Formula & Method & Remark & Result \\
\hline
junction between PbZr$_{0.75}$Sn$_{0.25}$O$_{3}$ and SrTiO$_{3}$ on a (001) Ca$_{0.5}$Pb$_{0.5}$HfO$_{3}$ substrate & an ML model of a dielectric-dependent hybrid with spin–orbit coupling & this method failed a lab check & valence band offset ΔE$_{v}$ (positive if lower in SrTiO$_{3}$) 0.4 eV \\
SrTiO3/SrSnO3 on NdScO3(001) & an ML model of a dielectric-dependent hybrid with spin–orbit coupling & this method failed a lab check & valence band offset ΔE$_{v}$ (positive if lower in SrSnO$_{3}$) 1.0 eV \\
junction between SrSnO$_{3}$ and NaNbO$_{3}$ on a (001) NdGaO$_{3}$ substrate & an ML model of a dielectric-dependent hybrid with spin–orbit coupling & this method failed a lab check & valence band offset ΔE$_{v}$ (positive if lower in NaNbO$_{3}$) -0.5 eV \\
junction between β-Al$_{0.5}$In$_{0.5}$GaO$_{3}$ and β-(Al$_{0.25}$Ga$_{0.75}$)$_{2}$O$_{3}$ on a (010) β-Al$_{0.5}$Ga$_{1.5}$O$_{3}$ substrate & an ML model of a dielectric-dependent hybrid with spin–orbit coupling & this method failed a lab check & valence band offset ΔE$_{v}$ (positive if lower in β-Al$_{0.5}$Ga$_{1.5}$O$_{3}$) 0.2 eV \\